Properties predicted by machine learning for materials that may not exist

When glassy Si0.58Al0.26Sc0.16OxNy (N/(N+O) = 0.22) is calculated with ML-DFT-r2SCAN (remark: a learned potential made the glass), the per-atom formation energy is -2.62 eV atom⁻¹. We ran ML-r²SCAN+D3 on glassy Ga5Se87Si8 (remark: a learned potential made the glass) and found that its per-atom formation energy is -0.10 eV atom⁻¹. We ran ML-r²SCAN+D3 on glassy As21Ga23Se8Ta13Te35 (remark: a learned potential made the glass) and found that its per-atom formation energy is -0.33 eV atom⁻¹. When amorphous As65Ti35 oxynitride with 37% N is calculated with ML-DFT-r2SCAN (remark: a learned potential made the glass), the per-atom formation energy is -1.59 eV atom⁻¹.